compound  theory  remark  result
Ga0.5625Al0.4375Sb/In0.375Al0.625As0.5Sb0.5, strained to GaSb (001)  ML-HSE06 with spin–orbit coupling  this method failed a lab check  valence band offset (Al0.4375Ga0.5625Sb relative to In0.375Al0.625As0.5Sb0.5) 0.3 eV
In0.5Al0.3125Ga0.1875As/AlSb0.5As0.5, strained to AlSb (001)  ML-HSE06 with spin–orbit coupling  this method failed a lab check  valence band offset (In0.5Al0.3125Ga0.1875As relative to AlAs0.5Sb0.5) 0.0 eV
AlAs/Ge0.40625Si0.59375, strained to Si0.75Ge0.25 (001)  ML-HSE06 with spin–orbit coupling  this method failed a lab check  valence band offset (AlAs relative to Si0.59375Ge0.40625) -0.5 eV
MgS/Sn on GaAs(110)  ML-HSE06 with spin–orbit coupling  this method failed a lab check  valence band offset (MgS relative to Sn) -2.5 eV
In0.6875Ga0.3125As0.125P0.875/AlAs0.0625P0.9375 on GaAs(001)  ML-HSE06 with spin–orbit coupling  this method failed a lab check  valence band offset (In0.6875Ga0.3125As0.125P0.875 relative to AlAs0.0625P0.9375) 0.5 eV
In0.625Ga0.375As/Hg0.1875Cd0.8125Se on InP(001)  ML-HSE06 with spin–orbit coupling  this method failed a lab check  valence band offset (In0.625Ga0.375As relative to Hg0.1875Cd0.8125Se) 0.5 eV
GaP0.3125As0.6875/Si, strained to GaAs (001)  ML-HSE06 with spin–orbit coupling  this method failed a lab check  valence band offset (GaAs0.6875P0.3125 relative to Si) 0.0 eV
In0.9375Al0.0625Sb/InSb on In0.875Ga0.125Sb(001)  ML-HSE06 with spin–orbit coupling  this method failed a lab check  valence band offset (In0.9375Al0.0625Sb relative to InSb) 0.0 eV
Si0.125Ge0.78125Sn0.09375/Ge0.40625Si0.59375, strained to Si (001)  ML-HSE06 with spin–orbit coupling  this method failed a lab check  valence band offset (Si0.125Ge0.78125Sn0.09375 relative to Si0.59375Ge0.40625) 0.7 eV
Si/In0.0625Al0.9375As0.1875P0.8125, strained to Si0.625Ge0.375 (001)  ML-HSE06 with spin–orbit coupling  this method failed a lab check  valence band offset (Si relative to In0.0625Al0.9375As0.1875P0.8125) 0.6 eV
Ga0.5625Al0.4375As/GaSb, strained to InP (001)  ML-HSE06 with spin–orbit coupling  this method failed a lab check  valence band offset (Al0.4375Ga0.5625As relative to GaSb) -0.9 eV
In0.6875Ga0.3125As0.75P0.25/Al0.25Ga0.75As0.0625Sb0.9375 on InP(001)  ML-HSE06 with spin–orbit coupling  this method failed a lab check  valence band offset (In0.6875Ga0.3125As0.75P0.25 relative to Al0.25Ga0.75As0.0625Sb0.9375) -0.8 eV
Al0.125In0.875P/Ga0.6875Al0.3125Sb, strained to InP (001)  ML-HSE06 with spin–orbit coupling  this method failed a lab check  valence band offset (In0.875Al0.125P relative to Al0.3125Ga0.6875Sb) -1.2 eV
AlAs/In0.4375Al0.5Ga0.0625P, strained to AlAs0.8125Sb0.1875 (001)  ML-HSE06 with spin–orbit coupling  this method failed a lab check  valence band offset (AlAs relative to In0.4375Al0.5Ga0.0625P) 0.2 eV
ZnTe/Mg0.75Hg0.25Se, strained to Hg0.25Mg0.75Se (001)  ML-HSE06 with spin–orbit coupling  this method failed a lab check  valence band offset (ZnTe relative to Hg0.25Mg0.75Se) 1.3 eV
ZnS/ZnSe0.5625S0.4375, strained to GaAs (001)  ML-HSE06 with spin–orbit coupling  this method failed a lab check  valence band offset (ZnS relative to ZnS0.4375Se0.5625) -0.3 eV
In0.625Al0.25Ga0.125As0.4375Sb0.5625/Al0.3125In0.6875As, strained to GaSb (110)  ML-HSE06 with spin–orbit coupling  this method failed a lab check  valence band offset (In0.625Al0.25Ga0.125As0.4375Sb0.5625 relative to In0.6875Al0.3125As) 0.4 eV
AlP0.25As0.75/Ga0.3125In0.6875P, strained to GaAs (001)  ML-HSE06 with spin–orbit coupling  this method failed a lab check  valence band offset (AlAs0.75P0.25 relative to In0.6875Ga0.3125P) -0.2 eV
GaP0.0625As0.9375/Al0.25Ga0.75P0.6875Sb0.3125, strained to GaAs (001)  ML-HSE06 with spin–orbit coupling  this method failed a lab check  valence band offset (GaAs0.9375P0.0625 relative to Al0.25Ga0.75P0.6875Sb0.3125) -0.1 eV
Al0.6875Ga0.3125Sb/InAs0.25P0.75 on InAs(001)  ML-HSE06 with spin–orbit coupling  this method failed a lab check  valence band offset (Al0.6875Ga0.3125Sb relative to InAs0.25P0.75) 0.5 eV
MgS/Mg0.25Hg0.75Se, strained to GaAs (110)  ML-HSE06 with spin–orbit coupling  this method failed a lab check  valence band offset (MgS relative to Hg0.75Mg0.25Se) -2.0 eV
Ga0.4375In0.5625As/Al0.1875Ga0.8125As0.75Sb0.25, strained to Al0.3125Ga0.6875As (110)  ML-HSE06 with spin–orbit coupling  this method failed a lab check  valence band offset (In0.5625Ga0.4375As relative to Al0.1875Ga0.8125As0.75Sb0.25) 0.0 eV
Ga0.1875Al0.8125As/AlP, strained to GaAs (001)  ML-HSE06 with spin–orbit coupling  this method failed a lab check  valence band offset (Al0.8125Ga0.1875As relative to AlP) 0.5 eV
InP0.625As0.375/InP0.8125As0.1875, strained to In0.625Al0.375As (001)  ML-HSE06 with spin–orbit coupling  this method failed a lab check  valence band offset (InAs0.375P0.625 relative to InAs0.1875P0.8125) 0.1 eV